Within ML-r2SCAN+rVV10 and HSE06, triclinic AgV2Cl12 in #2 is found to have an optical permittivity ε_opt of 4.70.

LaMg2Pd2In2 in R-3m was studied in ML-r2SCAN, where its predicted VBM–CBM gap equals 0.00 eV.

Tl in hcp Co at 600 K was studied in ML-r2SCAN, where its free energy of grain boundary segregation equals -0.83 eV.

Within ML-r2SCAN+rVV10 with HSE06 band edges, Cu2CdSiTe4(001) contacted by hexagonal C(0001) (remark: this method failed a lab check) is found to have an n-SBH of 0.77 eV.

K2Li2HfSe4 in C2/m was studied in ML-r2SCAN+rVV10, where its formation energy from the elements equals -1.53 eV per atom.

Zn0.1875Cd0.8125Se/AlAs0.5625Sb0.4375 on CdTe(001) was studied in ML-HSE06 with spin–orbit coupling (remark: this method failed a lab check), where its valence band offset ΔE_v (positive if lower in the second layer) equals -0.79 eV.

The fluorine self-interstitial in triclinic Ba3CaTa3NbF28 in #2 was studied in ML-r2SCAN with HSE06 band edges (remark: further charges may be stable), where its E(0/1-) - E_VBM equals 2.44 eV.

Within ML-r2SCAN+rVV10, Co(0001) on top of TiSi-terminated Mn5Si3-type Ti5Si3(10−11) (remark: this method failed a lab check) is found to have a work of interfacial separation per unit area of 3.80 J m-2.